Q: What does ML-r²SCAN+rVV10 give for Al(111) on MgWO4(010) (wolframite structure) (remark: this method failed a lab check)?
A: The ideal work of separation (W_sep) is 0.63 J/m².

Task: estimate the ML-r²SCAN+rVV10 result for a film of CuPd(110) on caesium chloride-type RuSi(110) (remark: this method failed a lab check).
Answer: ideal work of separation (W_sep) 3.67 J/m²

Task: estimate the ML-r²SCAN+rVV10 result for a film of Cd(0001) on rock salt-type LiF(001) (remark: this method failed a lab check).
Answer: ideal work of separation (W_sep) 0.29 J/m²

Q: What does ML-r²SCAN+rVV10 give for a film of Mg(0001) on rock salt-type LiCl(001) (remark: this method failed a lab check)?
A: The ideal work of separation (W_sep) is 0.19 J/m².

Q: What does ML-r²SCAN+rVV10 give for a film of NiAl(110) on Sc-terminated aluminium diboride-type ScB2(11−21) (remark: this method failed a lab check)?
A: The ideal work of separation (W_sep) is 2.18 J/m².

Q: What does ML-r²SCAN+rVV10 give for a film of Li(110) on Si-terminated FeSi-type CoSi(111) (remark: this method failed a lab check)?
A: The ideal work of separation (W_sep) is 2.49 J/m².

Q: What does ML-r²SCAN+rVV10 give for a film of Pd(001) on MoSi-terminated A15-type Mo3Si(001) (remark: this method failed a lab check)?
A: The ideal work of separation (W_sep) is 4.55 J/m².

Q: What does ML-r²SCAN+rVV10 give for a film of NiAl(110) on δ-MoN-type MoN(0001) (remark: this method failed a lab check)?
A: The ideal work of separation (W_sep) is 3.00 J/m².

Q: What does ML-r²SCAN+rVV10 give for a film of Sb(0001) on rutile-type IrO2(110) (remark: this method failed a lab check)?
A: The ideal work of separation (W_sep) is 1.68 J/m².

Q: What does ML-r²SCAN+rVV10 give for Os(0001) on ZrSi(111) (FeB structure) (remark: this method failed a lab check)?
A: The ideal work of separation (W_sep) is 4.29 J/m².

Task: estimate the ML-r²SCAN+rVV10 result for a film of TiAl(101) on rock salt-type NbC(110) (remark: this method failed a lab check).
Answer: ideal work of separation (W_sep) 4.42 J/m²

Task: estimate the ML-r²SCAN+rVV10 result for a film of Al(111) on rock salt-type NbN(001) (remark: this method failed a lab check).
Answer: ideal work of separation (W_sep) 1.67 J/m²

Q: What does ML-r²SCAN+rVV10 give for a film of Cu(001) on lithiophosphate-type Li3PO4(010) (remark: this method failed a lab check)?
A: The ideal work of separation (W_sep) is 0.60 J/m².

Task: estimate the ML-r²SCAN+rVV10 result for a film of Pt(111) on ζ-Fe2N-type Mo2C(111) (remark: this method failed a lab check).
Answer: ideal work of separation (W_sep) 4.08 J/m²

Task: estimate the ML-r²SCAN+rVV10 result for a film of CuZn(110) on rhombohedral trifluoride-type AlF3(10−10) (remark: this method failed a lab check).
Answer: ideal work of separation (W_sep) 0.21 J/m²

Q: What does ML-r²SCAN+rVV10 give for a film of Be(0001) on monoclinic tungsten trioxide-type WO3(001) (remark: this method failed a lab check)?
A: The ideal work of separation (W_sep) is 1.12 J/m².

Q: What does ML-r²SCAN+rVV10 give for Tl(0001) on Zr-ended SrZrO3(101) (orthorhombic perovskite structure) (remark: this method failed a lab check)?
A: The ideal work of separation (W_sep) is 0.62 J/m².

Task: estimate the ML-r²SCAN+rVV10 result for a film of Ir(001) on Ti-terminated 211 MAX-type Ti2SnC(0001) (remark: this method failed a lab check).
Answer: ideal work of separation (W_sep) 6.56 J/m²

Q: What does ML-r²SCAN+rVV10 give for a film of Sr(001) on rock salt-type HfN(110) (remark: this method failed a lab check)?
A: The ideal work of separation (W_sep) is 2.14 J/m².

Task: estimate the ML-r²SCAN+rVV10 result for Mo(110) on ZnF2(100) (rutile structure) (remark: this method failed a lab check).
Answer: ideal work of separation (W_sep) 1.60 J/m²

Task: estimate the ML-r²SCAN+rVV10 result for a film of Be(0001) on scheelite-type PbWO4(101) (remark: this method failed a lab check).
Answer: ideal work of separation (W_sep) 0.51 J/m²

Task: estimate the ML-r²SCAN+rVV10 result for a film of Bi(0001) on rutile-type IrO2(101) (remark: this method failed a lab check).
Answer: ideal work of separation (W_sep) 1.15 J/m²

Q: What does ML-r²SCAN+rVV10 give for a film of Zn(0001) on rock salt-type ScN(001) (remark: this method failed a lab check)?
A: The ideal work of separation (W_sep) is 1.06 J/m².

Q: What does ML-r²SCAN+rVV10 give for Au(001) on LaPO4(010) (monazite structure) (remark: this method failed a lab check)?
A: The ideal work of separation (W_sep) is 0.53 J/m².

Task: estimate the ML-r²SCAN+rVV10 result for a film of Ta(110) on Ti-terminated tetragonal perovskite-type PbTiO3(100) (remark: this method failed a lab check).
Answer: ideal work of separation (W_sep) 2.63 J/m²

Task: estimate the ML-r²SCAN+rVV10 result for a film of CoAl(110) on C49-type HfSi2(101) (remark: this method failed a lab check).
Answer: ideal work of separation (W_sep) 3.29 J/m²

Task: estimate the ML-r²SCAN+rVV10 result for a film of Ag(001) on Al-terminated 211 MAX-type Nb2AlC(0001) (remark: this method failed a lab check).
Answer: ideal work of separation (W_sep) 2.66 J/m²

Task: estimate the ML-r²SCAN+rVV10 result for a film of Ti(0001) on TaN-terminated ε-Fe2N-type Ta2N(11−21) (remark: this method failed a lab check).
Answer: ideal work of separation (W_sep) 4.65 J/m²

Q: What does ML-r²SCAN+rVV10 give for a film of Cd(0001) on anti-CdI2-type Ta2C(01−11) (remark: this method failed a lab check)?
A: The ideal work of separation (W_sep) is 1.98 J/m².

Q: What does ML-r²SCAN+rVV10 give for CuZn(110) on YF3(010) (β-YF3 structure) (remark: this method failed a lab check)?
A: The ideal work of separation (W_sep) is 0.32 J/m².

Q: What does ML-r²SCAN+rVV10 give for Y(0001) on K-ended KMgF3(001) (cubic perovskite structure) (remark: this method failed a lab check)?
A: The ideal work of separation (W_sep) is 0.46 J/m².

Task: estimate the ML-r²SCAN+rVV10 result for a film of TiN(001) on scheelite-type CaMoO4(001) (remark: this method failed a lab check).
Answer: ideal work of separation (W_sep) 0.91 J/m²